Properties predicted by machine learning for known or invented materials:

SbPt4 (I4/m)
functional: ML-r2SCAN meta-GGA
shear modulus: 37.9 GPa

FeNi2Ge2As (Pnma)
functional: ML-r2SCAN meta-GGA
formation energy: -0.16 eV/atom

ScHf2Sb (#63)
functional: ML-r2SCAN+rVV10
bulk modulus: 99 GPa

Ca2FeCo4ReIr (116) (#119)
functional: ML-r2SCAN meta-GGA
adsorption energy of S by r2SCAN: -3.04 eV